Machine-learning estimates, not calculations

Crystal	Theory	Remark	Ideal work of separation [J m-2]
CuCrO2(1-102) covered by NiAl(111)	ML-predicted r²SCAN+rVV10	this method failed a lab check: work of separation	1.7
Pt(110) covered by ZrGe(001)	ML-predicted r²SCAN+rVV10	-	4.2
ErMg(110) covered by ZrW2(111)	ML-predicted r²SCAN+rVV10	-	3.5
MoN(10-10) covered by YbPd(110)	ML-predicted r²SCAN+rVV10	-	2.6